1. GaAs0.4375P0.5625/GaAs on GaAs(110): ML-HSE06 + spin-orbit coupling (remark: this method failed a lab check) electron barrier from the first layer into the second -0.2 eV
2. monoclinic CrMnF4 (P2_1/c): ML-r2SCAN+U (remark: without LO-TO splitting) highest zone-center phonon 508 cm-1
3. Ta9In4Co9Sn2Ru24 (Pm-3m): ML-r2SCAN shear modulus 123 GPa
4. Zr2NSi (P42/n), (101) surface: ML-r2SCAN surface energy 1.7 J/m2
5. Si(001) covered by VGe2, with Te segregation: ML-r2SCAN interface energy 1.2 J/m²
6. Lu3Tc/a-HfO2: ML-r2SCAN (remark: a learned potential made the glass; this method failed a lab check) effective work function 3.3 eV
7. tetragonal Ga2Fe (P4/mmm): ML-r2SCAN predicted band gap 0.0 eV
8. cubic K2Se(111)/tetragonal CaHCl(001) heterojunction: ML-r2SCAN+rVV10 with HSE06 band edges valence offset (film less substrate) 3.4 eV